ZrSi–β-Ga$_2$O$_3$($\bar{2}$01) interface
functional: ML-r2SCAN with HSE06 band edges
remark: this method failed a lab check
electron barrier: -0.20 eV

Ru$_2$TaMoC$_4$ (R$\bar{3}$m), (0001) surface
functional: an ML model of the study of adsorption in HSE06 (starting from r2SCAN's structures)
adsorption energy of H by HSE06: -0.53 eV

Im-3m K(110) on I41/a BaWO4(001)
functional: ML-r2SCAN+rVV10
remark: this method failed a lab check
work of separation: 0.37 J/m²

KTa$_{0.5}$Nb$_{0.5}$O$_3$/NaTaO$_3$ heterostructure, pseudomorphic on Sr$_{0.5}$Pb$_{0.5}$HfO$_3$(001)
functional: an ML model of a dielectric-dependent hybrid + spin-orbit coupling
remark: this method failed a lab check
hole barrier from the first layer into the second: 0.16 eV